Estimates, from a fitted model

For each compound: ML-estimated static dielectric constant ε_s; ML-estimated high-frequency dielectric constant
Sr5H10C4O18 | 8.2 2.63
Sr4NdB3O10 | 11.0 3.02
Zn0.1Ba2Mg0.9WO6 | 18.7 4.14
arsenic trifluoride (AsF3) | 8.4 2.27
Ho2GaCoO6 | 16.0 4.41
magnesium metaphosphate (MgP2O6) | 5.6 2.47
Ba3NiPtO6 | 14.0 4.58
NaFeS2O8 | 8.5 3.00
Ba0.95Ca0.05O | 49.8 3.82
Mg4PrB3O10 | 9.6 2.95
Sr2MnSn2S7 | 12.1 5.2
Ga0.9Al0.1Sb | 15.4 13.9
Bi14O20(MoO4) | 44.1 5.8
MgPbNb2O8 | 21.1 4.97
Tb2Ga2Fe2O9 | 16.1 4.23
Cu2ZnSn2O7 | 12.8 4.32
Sr0.9Ni0.1Cl2 | 7.1 2.84
fluorine (F) | 2.82 2.24
La2Ti2GeO9 | 31.8 4.59
CaAgRuF7 | 6.9 2.59
Os3RuO8 | 15.7 13.0
RbSmNb4O12 | 38.9 4.66
Ca4ErB3S10 | 10.8 4.77
Sr3NiRuO6 | 13.5 5.1